These calculated values have been blurred a little, so none is exact

wurtzite GaN, nearest-neighbour configuration of the Al-on-Ga substitution and a single Al atom replacing Ga
functional: approximate HSE06
reaction energy gain for Al_Ga(0) + Al_Ga(0) → Al_Ga–Al_Ga(0): 0.03 eV

Y2O3 (space group Ia-3), K migration by the interstitial mechanism, bixbyite, charge +1
functional: approximate r2SCAN
migration energy (in all three dimensions): 1.52 eV